ML estimates for known or invented materials (not simulated directly)

Within ML-DFT-r2SCAN, Zn4In4Al (I4/mmm) is found to have a volume-normalized absorption cross section of a small nanosphere in water (700–1350 nm) of 0.88 μm²/μm³. P213 RhSi(111) on Cmcm SnSe(010) was studied in ML-r2SCAN+rVV10, where its shortest interfacial contact distance equals 2.46 Å.